# Output of a DFT surrogate for known or invented materials

When SrCuSn2 (space group No. 63) is calculated with ML-r2SCAN, the room-temperature resistivity is 25 μΩ-cm.
We ran ML-PBEsol on Ta4WC4 (space group No. 87) and found that its room-temperature resistivity is 25 μΩ-cm.
We ran ML-PBEsol on Y8Nb7Ge7C2 (space group No. 164) and found that its room-temperature resistivity is 112 μΩ-cm.
When U2Mn12P7 (space group P-6) is calculated with ML-PBEsol, the room-temperature resistivity is 212 μΩ-cm.
We ran ML-r2SCAN on TiFeAl4 (space group No. 139) and found that its room-temperature resistivity is 37 μΩ-cm.
We ran ML-r2SCAN on Ba8Ga2Ge (space group C2/m) and found that its room-temperature resistivity is 204 μΩ-cm.
When Th2Zn17 (space group No. 166) is calculated with ML-PBEsol, the room-temperature resistivity is 19 μΩ-cm.
We ran ML-r2SCAN on LuNi2Ga2Al (space group No. 65) and found that its room-temperature resistivity is 14 μΩ-cm.
We ran ML-r2SCAN on RhNi3Si4 (space group No. 229) and found that its room-temperature resistivity is 28 μΩ-cm.
When SrHfGe (space group No. 62) is calculated with ML-r2SCAN, the room-temperature resistivity is 119 μΩ-cm.
When Mg2Pt5B (space group No. 152) is calculated with ML-PBEsol, the room-temperature resistivity is 29 μΩ-cm.
We ran ML-r2SCAN on Zr4TaC5 (space group No. 12) and found that its room-temperature resistivity is 19 μΩ-cm.
When Ge3NbO2 (space group No. 63) is calculated with ML-r2SCAN, the room-temperature resistivity is 33 μΩ-cm.
When YZn4Pd (space group No. 65) is calculated with ML-r2SCAN, the room-temperature resistivity is 18 μΩ-cm.
We ran ML-r2SCAN on Zr2Ga4C5 (space group No. 166) and found that its room-temperature resistivity is 55 μΩ-cm.
We ran ML-r2SCAN on Y5VS4 (space group P63) and found that its room-temperature resistivity is 114 μΩ-cm.
When Y3Pu2Te6 (space group No. 12) is calculated with ML-r2SCAN, the room-temperature resistivity is 97 μΩ-cm.
When Hf6Sc6Ta3N14 (space group No. 38) is calculated with ML-PBEsol, the room-temperature resistivity is 28 μΩ-cm.
When Dy2Al2ZnHg (space group P63mc) is calculated with ML-r2SCAN, the room-temperature resistivity is 28 μΩ-cm.
We ran ML-r2SCAN on Pu4Be12Si12C15 (space group P-3m1) and found that its room-temperature resistivity is 52 μΩ-cm.
When Fe4RhAlSi4 (space group No. 99) is calculated with ML-r2SCAN, the room-temperature resistivity is 14 μΩ-cm.
When K3Sc4Cd4 (space group No. 123) is calculated with ML-r2SCAN, the room-temperature resistivity is 61 μΩ-cm.
We ran ML-r2SCAN on ZnScN (space group No. 38) and found that its room-temperature resistivity is 22 μΩ-cm.
We ran ML-r2SCAN on V4Au2C3 (space group No. 187) and found that its room-temperature resistivity is 25 μΩ-cm.
We ran ML-r2SCAN on Y4IrTe3 (space group No. 65) and found that its room-temperature resistivity is 88 μΩ-cm.
When CaSb3 (space group No. 221) is calculated with ML-r2SCAN, the room-temperature resistivity is 37 μΩ-cm.
We ran ML-r2SCAN on PtMg (space group No. 166) and found that its room-temperature resistivity is 5 μΩ-cm.
When VCoW6 (space group No. 74) is calculated with ML-r2SCAN, the room-temperature resistivity is 16 μΩ-cm.
We ran ML-r2SCAN on SrZn2 (space group No. 194) and found that its room-temperature resistivity is 41 μΩ-cm.
When Tb2La2Al (space group No. 127) is calculated with ML-r2SCAN, the room-temperature resistivity is 150 μΩ-cm.
When CoCu2Al5 (space group No. 71) is calculated with ML-r2SCAN, the room-temperature resistivity is 9 μΩ-cm.
When Nb5Ta2 (space group R-3m) is calculated with ML-PBEsol, the room-temperature resistivity is 18 μΩ-cm.